LaTiClF6 in Pnma by ML-DD-r2SCANH with spin-orbit coupling -> predicted band gap 6.52 eV
Mn16Cd7SnSe8S16 in P1 by ML-HSEsol -> predicted band gap 1.89 eV
SrCaYBiO6 in P-4n2 by ML-HSE -> predicted band gap 3.93 eV
C3O in Cmc21 by ML-HSEsol -> predicted band gap 2.43 eV
trigonal Ag3 Hg1 Mg3 Rb1 Se6 in P-3m1 by ML-HSE -> predicted band gap 0.85 eV
monoclinic F9 Na2 Nb3 in C2/m by ML-DD-r2SCANH with spin-orbit coupling -> predicted band gap 3.92 eV
monoclinic Ge1 Mg4 Se6 in Cc by ML-HSE -> predicted band gap 2.33 eV
monoclinic In2 Rb4 Se5 in P21/c by ML-HSE06+D3 -> predicted band gap 2.65 eV
orthorhombic Se5 Sr2 Te1 in Cmm2 by ML-evGW0 -> predicted band gap 1.40 eV
orthorhombic O5 Sb1 Ta1 in Cmcm by ML-HSE -> predicted band gap 4.01 eV
AlCrZnTe4 in Pm by ML-HSE -> predicted band gap 0.73 eV
rhombohedral Ba1 O12 Te6 in R-3 by ML-HSE -> predicted band gap 3.90 eV
orthorhombic C16 Ge1 Si15 in Pmm2 by ML-HSE -> predicted band gap 2.53 eV
tetragonal Ba1 Ge1 O9 Sr2 Ti2 in P4/mmm by ML-HSE -> predicted band gap 3.29 eV
trigonal Ag1 Cr1 O6 Pu1 in P-31c by ML-HSE -> predicted band gap 0.22 eV
orthorhombic F1 Ge1 O1 Rb1 in Pna21 by ML-HSE -> predicted band gap 4.03 eV
orthorhombic Al2 Cu1 Ga1 O5 in Pmn21 by ML-HSE -> predicted band gap 2.91 eV
orthorhombic Ag4 As5 Nb3 W3 in Pmm2 by ML-HSE -> predicted band gap 0.00 eV
Cs3Cd2AsO6 in C2/m by ML-HSE -> predicted band gap 2.81 eV
MgBi3Sb5Te13 in P-1 by ML-HSE -> predicted band gap 0.80 eV
orthorhombic Al1 F5 Mg1 in Immm by ML-HSE -> predicted band gap 9.61 eV
monoclinic Li1 Mo1 S1 Te1 in P2/m by ML-HSE -> predicted band gap 1.12 eV
rhombohedral Hg1 S4 W2 in R32 by ML-HSE -> predicted band gap 1.04 eV
monoclinic Ir2 Nb1 O9 Sr2 in C2/m by ML-HSE -> predicted band gap 0.10 eV
BaSr2PbTe4 in Pmm2 by ML-HSE -> predicted band gap 2.11 eV
K3Au3Sb2 in R-3m by ML-G0W0 with spin-orbit coupling -> predicted band gap 1.46 eV
Na2K3Br5 in C2/m by ML-HSE -> predicted band gap 5.49 eV
monoclinic Ag1 Cr2 F9 Hg1 in P21/m by ML-HSE -> predicted band gap 3.23 eV
monoclinic As1 F1 O4 V1 in P2/c by ML-HSE -> predicted band gap 3.21 eV
triclinic Ge2 Sb1 Si6 in P-1 by ML-HSE06 with spin-orbit coupling -> predicted band gap 0.73 eV
ErZrNbO6 in P312 by ML-PBE0 (remark: 4f levels left out) -> predicted band gap 6.02 eV
triclinic C12H28Hf4O2As2 in P-1 by ML-HSE -> predicted band gap 3.51 eV